Surrogate-model predictions

{"compound": "monoclinic hafnium oxide", "system": "As–Mo complex (As_Hf–Mo_Hf)", "method": "ML-HSE06 hybrid DFT", "binding energy of the complex for Fermi level at the host's own trapped hole's level (energy released on pairing) [eV]": 0.02}
{"compound": "rutile TiO2", "space_group": "P42/mnm", "system": "Ca on Ti's site next to P on O's site", "method": "ML-estimated HSE06 hybrid DFT", "binding energy of the complex for Ca_Ti²⁻ + P_O¹⁻ ⇌ (Ca_Ti-P_O)³⁻ (energy released on pairing) [eV]": -0.32}
{"compound": "monoclinic ordered Hf0.5Zr0.5O2", "space_group": "No. 7", "system": "Y–Zn complex (Y_Hf–Zn_Hf), alloy in an ordered configuration", "method": "ML-HSE06 hybrid DFT", "binding energy of the complex for Y_Hf¹⁻ + Zn_Hf¹⁺ ⇌ (Y_Hf-Zn_Hf)⁰ (energy released on pairing) [eV]": 0.84}
{"compound": "Si2N2O", "space_group": "Cmc21", "system": "Nb on Si's site next to a vacancy of N", "method": "ML-predicted HSE06 hybrid DFT", "binding energy of the complex for Nb_Si¹⁺ + V_N⁰ ⇌ (Nb_Si-V_N)¹⁺ (energy released on pairing) [eV]": 1.64}
{"compound": "rutile GeO2", "space_group": "P42/mnm", "system": "Mn on Ge's site next to a vacancy of Ge", "method": "estimated HSE06 hybrid DFT", "binding energy of the complex for Fermi energy at the valence band edge (energy released on pairing) [eV]": 1.14}
{"compound": "β-gallium oxide", "space_group": "No. 12", "system": "C–Cl complex (C_O–Cl_i)", "method": "ML-estimated HSE06 hybrid DFT", "binding energy of the complex for C_O²⁺ + Cl_i¹⁺ ⇌ (C_O-Cl_i)³⁺ (energy released on pairing) [eV]": 1.24}
{"compound": "w-aluminum nitride", "system": "Se–Zn complex (Se_N–Zn_Al)", "method": "ML-estimated HSE06 hybrid DFT", "binding energy of the complex for Se_N¹⁺ + Zn_Al¹⁺ ⇌ (Se_N-Zn_Al)²⁺ (energy released on pairing) [eV]": 1.6}
{"compound": "zinc-blende GaP", "space_group": "F-43m", "system": "Be on Ga's site next to S on P's site", "method": "ML-predicted HSE06 hybrid DFT", "binding energy of the complex for neutral defects (energy released on pairing) [eV]": 2.86}
{"compound": "wurtzite GaN", "space_group": "P63mc", "system": "O on N's site next to interstitial Cr", "method": "ML-HSE06 hybrid DFT", "binding energy of the complex for O_N¹⁺ + Cr_i¹⁺ ⇌ (O_N-Cr_i)²⁺ (energy released on pairing) [eV]": -0.51}
{"compound": "alpha-quartz SiO2", "space_group": "P3221", "system": "Al on Si's site next to Te on O's site", "method": "estimated HSE06 hybrid DFT", "binding energy of the complex for neutral defects (energy released on pairing) [eV]": 2.55}
{"compound": "fluorite calcium fluoride", "system": "Ga–Ge complex (Ga_Ca–Ge_Ca)", "method": "estimated HSE06 hybrid DFT", "binding energy of the complex for Ga_Ca¹⁻ + Ge_Ca²⁻ ⇌ (Ga_Ca-Ge_Ca)³⁻ (energy released on pairing) [eV]": 0.65}
{"compound": "zinc-blende CdTe", "space_group": "F-43m", "system": "Hf on Cd's site next to Zr on Cd's site", "method": "estimated HSE06 hybrid DFT", "binding energy of the complex for Hf_Cd²⁺ + Zr_Cd²⁺ ⇌ (Hf_Cd-Zr_Cd)⁴⁺ (energy released on pairing) [eV]": -1.02}
{"compound": "4H-silicon carbide", "system": "F–Ti complex (F_Si–Ti_Si)", "method": "ML-estimated HSE06 hybrid DFT", "binding energy of the complex for F_Si¹⁺ + Ti_Si⁰ ⇌ (F_Si-Ti_Si)¹⁺ (energy released on pairing) [eV]": 0.7}
{"compound": "sapphire (alumina)", "system": "Fe–La complex (Fe_Al–La_Al)", "method": "surrogate HSE06 hybrid DFT", "binding energy of the complex for neutral defects (energy released on pairing) [eV]": 0.31}
{"compound": "alpha-tin monoxide", "system": "K–Sr complex (K_Sn–Sr_Sn)", "method": "estimated HSE06 hybrid DFT", "binding energy of the complex for K_Sn¹⁻ + Sr_Sn⁰ ⇌ (K_Sn-Sr_Sn)¹⁻ (energy released on pairing) [eV]": 0.01}
{"compound": "rutile SnO2", "space_group": "P42/mnm", "system": "Y on Sn's site next to interstitial Cl", "method": "estimated HSE06 hybrid DFT", "binding energy of the complex for Y_Sn¹⁻ + Cl_i¹⁺ ⇌ (Y_Sn-Cl_i)⁰ (energy released on pairing) [eV]": 0.95}
{"compound": "C", "space_group": "Fd-3m", "system": "Mg on C's site next to Se on C's site", "method": "ML-estimated HSE06 hybrid DFT", "binding energy of the complex for neutral defects (energy released on pairing) [eV]": 6.79}
{"compound": "beta-silicon nitride", "system": "As–Hf complex (As_Si–Hf_Si)", "method": "ML-predicted HSE06 hybrid DFT", "binding energy of the complex for neutral defects (energy released on pairing) [eV]": 0.49}
{"compound": "tungstenite (tungsten disulfide)", "space_group": "No. 194", "system": "Be–Cu complex (Be_W–Cu_i)", "method": "ML-HSE06 hybrid DFT", "binding energy of the complex for neutral defects (energy released on pairing) [eV]": 2.23}
{"compound": "monoclinic zirconia", "space_group": "No. 14", "system": "Co interstitial defect neighboring a vanadium interstitial defect", "method": "ML-predicted HSE06 hybrid DFT", "binding energy of the complex for Co_i⁰ + vanadium_i¹⁻ ⇌ (Co_i-vanadium_i)¹⁻ (energy released on pairing) [eV]": 0.71}
{"compound": "B1 magnesium oxide", "system": "C–Ga complex (C_O–Ga_Mg)", "method": "ML-estimated HSE06 hybrid DFT", "binding energy of the complex for C_O⁴⁺ + Ga_Mg¹⁺ ⇌ (C_O-Ga_Mg)⁵⁺ (energy released on pairing) [eV]": -1.01}
{"compound": "diamond cubic silicon", "space_group": "No. 227", "system": "C–Si complex (C_Si–Si_i)", "method": "ML-predicted HSE06 hybrid DFT", "binding energy of the complex for C_Si⁰ + Si_i²⁺ ⇌ (C_Si-Si_i)²⁺ (energy released on pairing) [eV]": 0.77}
{"compound": "zinc blende gallium arsenide", "system": "B–Mn complex (B_Ga–Mn_i)", "method": "estimated HSE06 hybrid DFT", "binding energy of the complex for neutral defects (energy released on pairing) [eV]": 0.21}
{"compound": "rhombohedral LaAlO3", "space_group": "R-3c", "system": "Mn on La's site next to interstitial Na", "method": "estimated HSE06 hybrid DFT", "binding energy of the complex for Mn_La²⁻ + Na_i¹⁺ ⇌ (Mn_La-Na_i)¹⁻ (energy released on pairing) [eV]": 0.97}
{"compound": "zircon-type hafnium silicate", "system": "Ta–Zr complex (Ta_Si–Zr_Si)", "method": "ML-predicted HSE06 hybrid DFT", "binding energy of the complex for neutral defects (energy released on pairing) [eV]": 0.27}
{"compound": "wurtzite beryllium oxide", "space_group": "No. 186", "system": "F–Fe complex (F_O–Fe_i)", "method": "ML-HSE06 hybrid DFT", "binding energy of the complex for Fermi energy at the conduction band edge (energy released on pairing) [eV]": 0.19}
{"compound": "hexagonal boron nitride", "system": "Fe–N complex (Fe_B–N_B)", "method": "surrogate HSE06 hybrid DFT", "binding energy of the complex for Fermi energy at the conduction band edge (energy released on pairing) [eV]": 1.2}
{"compound": "zinc blende indium phosphide", "space_group": "No. 216", "system": "As–Sn complex (As_In–Sn_In)", "method": "ML-predicted HSE06 hybrid DFT", "binding energy of the complex for As_In²⁺ + Sn_In¹⁺ ⇌ (As_In-Sn_In)³⁺ (energy released on pairing) [eV]": -0.55}
{"compound": "diamond-cubic Ge", "space_group": "Fd-3m", "system": "Ba on Ge's site next to C on Ge's site", "method": "ML-HSE06 hybrid DFT", "binding energy of the complex for Ba_Ge²⁻ + C_Ge⁰ ⇌ (Ba_Ge-C_Ge)²⁻ (energy released on pairing) [eV]": 1.15}
{"compound": "InGaZnO4", "space_group": "P2/m", "system": "Al on Ga's site next to Cd on Ga's site, an ordered alloy", "method": "ML-estimated HSE06 hybrid DFT", "binding energy of the complex for neutral defects (energy released on pairing) [eV]": 0.11}
{"compound": "hexagonal lanthanum oxide", "system": "C–N complex (C_La–N_i)", "method": "ML-HSE06 hybrid DFT", "binding energy of the complex for C_La¹⁺ + N_i¹⁺ ⇌ (C_La-N_i)²⁺ (energy released on pairing) [eV]": 1.23}
{"compound": "zinc-blende ZnS", "space_group": "F-43m", "system": "Ca on Zn's site next to Hf on Zn's site", "method": "estimated HSE06 hybrid DFT", "binding energy of the complex for Ca_Zn⁰ + Hf_Zn¹⁺ ⇌ (Ca_Zn-Hf_Zn)¹⁺ (energy released on pairing) [eV]": 0.15}